Properties predicted by machine learning for materials that may not exist (not calculations):

Formula; Space group; Case; Method; Result
Mg5Ta3N8; R-3m; -; ML-r²SCAN; incompressibility 216 GPa
La3YFe18Co16; P6422; Co migration by the interstitial mechanism, path: the easiest; ML-r2SCAN on a learned potential's paths; Em 0.64 eV
tetragonal Na₆ZrCu₂Sb₂O₁₁; P4/nmm, no. 129; -; ML-r2SCAN+U; average electron effective mass 0.46 m_0
Ca15PoS14; P-3m1; -; ML-r2SCAN+rVV10; mean κ_lat at 300 K with no phonon–isotope scattering (r2SCAN phonon BTE) 6.9 W/(m K)